# Predictions of a model fitted to DFT (not first-principles results)

Calculations on Sc<sub>2</sub>Sr<sub>2</sub>O<sub>5</sub> (P-3m1, no. 164) with ML-r2SCAN meta-GGA yield a total (electronic + ionic) dielectric constant of 15.9.
Calculations on V<sub>Sb</sub><sup>0</sup> in TaRu<sub>2</sub>Sb (I4/mmm, no. 139) (Sb-rich limit) with ML-r2SCAN meta-GGA yield a ΔE<sub>f</sub> of 1.30 eV.
Calculations on V<sub>Ag</sub><sup>0</sup> in CdAg<sub>2</sub>SiTe<sub>4</sub> (I-42m, no. 121) (Ag-rich limit) with ML-r²SCAN+rVV10 yield a ΔE<sub>f</sub> of 0.14 eV.
With ML-r2SCAN meta-GGA, we obtain for Sr3AgCu2 (P4/mmm) a bulk modulus B<sub>0</sub> of 31.6 GPa.
With ML-r²SCAN+rVV10, we obtain for monolayer SnS on TiN(100) an energy per unit area to separate the interface into unrelaxed slabs of 0.74 J m⁻².
With ML-r²SCAN+D3, we obtain for glassy S<sub>0.59</sub>Sb<sub>0.32</sub>Si<sub>0.09</sub> (remark: a learned potential made the glass) a form. energy of -0.32 eV atom⁻¹.
With ML-r2SCAN meta-GGA, we obtain for Be<sub>3</sub>Pd<sub>3</sub>Ni<sub>2</sub> (P4/mmm, no. 123) a formation energy per atom of -0.43 eV atom⁻¹.
With ML-DD-RSH-CAM, we obtain for F<sub>O</sub> in double perovskite UMgSr<sub>2</sub>O<sub>6</sub> (remark: further charges may be stable) a (1−/0) charge transition level above the VBM of 4.67 eV.
With ML-r2SCAN meta-GGA, we obtain for Al<sub>6</sub>Ag<sub>6</sub>La (Immm, no. 71) a predicted band gap of 0.00 eV.
Calculations on R-3 BaSnF6(01-12) on P41212 TeO2(101) with ML-r²SCAN+rVV10 with HSE06 band edges yield a valence band lineup (BaSnF<sub>6</sub> measured from TeO<sub>2</sub>) of -3.64 eV.
Calculations on ScRh on a GaP(001) substrate with ML-r²SCAN with HSE06 band edges (remark: this method failed a lab check) yield an n-type SBH of 0.90 eV.
Calculations on glassy Ta<sub>0.5</sub>Al<sub>0.28</sub>Ti<sub>0.22</sub>O<sub>x</sub> with ML-r²SCAN+rVV10 (remark: a learned potential made the glass) yield an energy of formation from the elements of -3.13 eV atom⁻¹.
With ML-r2SCAN meta-GGA, we obtain for SnIF (Pmn2<sub>1</sub>, no. 31) a formation energy per atom of -1.44 eV atom⁻¹.
With ML-r²SCAN+rVV10, we obtain for Y<sub>3</sub>C<sub>2</sub> (R32, no. 155) a predicted band gap of 0.00 eV.
With ML-DFT (PBEsol), we obtain for a (123)-oriented surface of Au<sub>11</sub>Y<sub>8</sub> (Imm2, no. 44) a surface formation energy of 1.08 J m⁻².
With ML-r2SCAN meta-GGA, we obtain for CaBaF<sub>4</sub> (P-62m, no. 189) an average electron effective mass of 0.60 m₀.
With ML-r2SCAN meta-GGA, we obtain for NbRh<sub>3</sub> on an AlN(10-10) substrate a specific interfacial energy of 2.49 J m⁻².
With ML-r²SCAN+rVV10, we obtain for the (210) surface of YTl (Pm-3m) a workfunction of 3.58 eV.
With ML-r²SCAN+rVV10, we obtain for trigonal MgBr<sub>2</sub>(0001) on cubic GaN(110) (remark: this method failed a lab check) a work of separation W<sub>sep</sub> of 0.28 J m⁻².
Calculations on Cd<sub>2</sub>Be<sub>3</sub>BaGe<sub>3</sub>As<sub>8</sub> (Ccc2, no. 37) with ML-r²SCAN+rVV10 yield an average lattice thermal conductivity κ<sub>L</sub> at room temperature without isotope scattering (Boltzmann transport equation, r2SCAN) of 4.0 W/m-K.
With ML-r2SCAN meta-GGA, we obtain for a (11-2)-oriented surface of lanthanum scandium borate (P-1, no. 2) (from the bulk band edges) an ionization energy of 6.99 eV.
Calculations on hexagonal TaSi<sub>2</sub>(0001)/half-Heusler YNiSb(110) with ML-r²SCAN+rVV10 with HSE06 band edges (remark: this method failed a lab check) yield an n-type SBH of 0.13 eV.
With ML-r²SCAN+U+rVV10, we obtain for C<sub>3</sub>H<sub>9</sub>F<sub>6</sub>N<sub>3</sub>O<sub>2</sub>V<sub>2</sub> (P222<sub>1</sub>, no. 17) an average electron effective mass of 18.6 m₀.
Calculations on Al7Ni10Ag7 (P4/mmm) with ML-r2SCAN meta-GGA yield a formation energy per atom of -0.30 eV atom⁻¹.
With an ML model of a dielectric-dependent hybrid + spin-orbit coupling, we obtain for a β-AlGaO<sub>3</sub>/β-Al<sub>1.5</sub>Ga<sub>0.5</sub>O<sub>3</sub> heterostructure, (−201) orientation, at the in-plane lattice constant of β-Al<sub>0.5</sub>Ga<sub>1.5</sub>O<sub>3</sub> (remark: this method failed a lab check) a conduction band lineup (β-Al<sub>1.5</sub>Ga<sub>0.5</sub>O<sub>3</sub> measured from β-AlGaO<sub>3</sub>) of 0.38 eV.
With ML-r²SCAN with hybrid band edges, after melting in r²SCAN, we obtain for the Hf<sub>0.6</sub>Ti<sub>0.4</sub>O<sub>2</sub>/InGaAs<sub>2</sub> heterojunction (remark: this method failed a lab check) a conduction band offset (CBO, Hf<sub>0.6</sub>Ti<sub>0.4</sub>O<sub>2</sub> relative to InGaAs<sub>2</sub>) of 2.04 eV.
Calculations on Sc2Cr3O12 (Ia-3d) with ML-r2SCAN meta-GGA yield a formation energy per atom of -2.39 eV atom⁻¹.
With an ML model of the study of adsorption in HSE06 (starting from r²SCAN's structures), we obtain for a (11-20)-oriented surface of platinum monogermanide (P6<sub>3</sub>/mmc, no. 194) a ΔE_H* (HSE06) of -0.29 eV.
With ML-r²SCAN+rVV10 with HSE06 band edges, we obtain for I4/mmm CaO2(001) on P63mc ZnO(10-10) a valence band lineup (CaO<sub>2</sub> measured from ZnO) of -0.07 eV.
With ML-r2SCAN meta-GGA, we obtain for the (10-11) surface of AlNi3Hg2 (P6/mmm) a surface formation energy of 1.13 J m⁻².
With an ML model of a learned potential, we obtain for glassy silicon tantalum oxynitride (Si<sub>0.82</sub>Ta<sub>0.18</sub>O<sub>1.045</sub>N<sub>0.697</sub>) a density ρ of 3.73 g/cc.
Calculations on a (100)-oriented surface of Pd<sub>9</sub>HfSb<sub>2</sub> (P4/mmm, no. 123) with ML-r2SCAN meta-GGA yield a workfunction of 4.52 eV.